ML-r2SCAN predicts that a neutral Pt vacancy in BaPt2Y2 in Pm (Pt-rich) has an energy of formation of 2.85 eV.
ML-r2SCAN gives a neutral As vacancy in In2AsN in I4/mcm (As-rich) an energy of formation of 1.05 eV.
ML-r2SCAN gives a neutral O vacancy in Sc2ZrO in P63/mmc (O-rich) an energy of formation of 6.51 eV.
ML-r2SCAN predicts that a neutral v_Ti center in Gd6TiO12 in R-3, #148 (Ti-rich growth conditions) has an energy of formation of 13.19 eV.
ML-r2SCAN predicts that a neutral Na vacancy in Na2ScCuAgF10 in Cmcm (Na-rich) has an energy of formation of 6.20 eV.
ML-r2SCAN predicts that a neutral v_Zn center in ScPtZn in Cmcm, #63 (Zn-rich growth conditions) has an energy of formation of 1.56 eV.
ML-r2SCAN gives a neutral v_Sr center in Sr8AgPd5 in I-4, #82 (Sr-rich growth conditions) an energy of formation of 1.63 eV.
ML-r2SCAN predicts that a neutral v_Y center in Y2CoSn2 in C2/m, #12 (Y-rich growth conditions) has an energy of formation of 2.97 eV.
ML-r2SCAN+rVV10 predicts that a neutral v_Se center in Ba3PbSe4 in Pm-3m, #221 (Se-rich growth conditions) has an energy of formation of 3.93 eV.
ML-r2SCAN+U predicts that a neutral v_O center in Ca2TiMoO6 in P21/c, #14 (O-rich growth conditions) has an energy of formation of 5.50 eV.
ML-r2SCAN predicts that a neutral N vacancy in Sc2ZrGaN in P4/mmm (N-rich) has an energy of formation of 4.56 eV.
ML-r2SCAN+rVV10 gives a neutral v_Ba center in BaSn3As3 in R-3, #148 (Ba-rich growth conditions) an energy of formation of 4.22 eV.
ML-r2SCAN gives a neutral v_Ni center in Mn2Ni7Au6 in Fmmm, #69 (Ni-rich growth conditions) an energy of formation of 0.72 eV.
ML-r2SCAN predicts that a neutral v_Ge center in GeTcO4 in P21/c, #14 (Ge-rich growth conditions) has an energy of formation of 6.05 eV.
ML-r2SCAN predicts that a neutral N vacancy in Y6PN2S3 in C2/m (N-rich) has an energy of formation of 4.42 eV.
ML-r2SCAN predicts that a neutral v_O center in SrNdGaO4 in P21/c, #14 (O-rich growth conditions) has an energy of formation of 4.76 eV.